Learned estimates of DFT results for possibly hypothetical materials (not first-principles results)

Nb3Ir2Ru7O26 in P6/mmm; ML-r²SCAN (remark: without LO-TO splitting); highest Γ-point phonon frequency 783 cm^-1
ZnGa$_{2}$SnP$_{4}$ in I$\bar{4}$, tetragonal; ML-r2SCANh (remark: without LO-TO splitting); highest Γ-point phonon frequency 379 cm^-1
Y$_{3}$ScSe$_{6}$ in P2$_{1}$/m, monoclinic; ML-r²SCAN (remark: without LO-TO splitting); highest Γ-point phonon frequency 256 cm^-1
Sc$_{20}$Al$_{3}$B$_{6}$ in Fm$\bar{3}$m, cubic; ML-r²SCAN (remark: without LO-TO splitting); highest Γ-point phonon frequency 498 cm^-1